Surrogate-model predictions

{"compound": "4H-SiC", "space_group": "P63mc", "system": "As on Si's site next to Ga on C's site", "method": "estimated DFT-HSE06", "binding energy (positive if they attract) (As_Si(+1) + Ga_C(-1) → As_Si–Ga_C(0)) [eV]": 1.05}
{"compound": "monoclinic HfO2", "space_group": "P2_1/c", "system": "Sn_Hf-C_i", "method": "ML-estimated DFT-HSE06", "remark": "shallow levels aren't counted", "transition level above valence band (+2/+1) [eV]": 2.96}
{"compound": "alpha-GaN", "system": "Cd_Ga-Hf_Ga", "method": "ML-estimated DFT-HSE06", "remark": "shallow levels aren't counted", "transition level above valence band (+1/0) [eV]": 0.07}